Estimated by a model fitted to DFT

compound, case, method, binding energy (positive if they attract) (v_O(0) + N_i(-3) → v_O–N_i(-3)) [eV]
monoclinic hafnia, vacancy-N pair (V_{O}–Nᵢ), ML-estimated HSE06 hybrid DFT, 1.01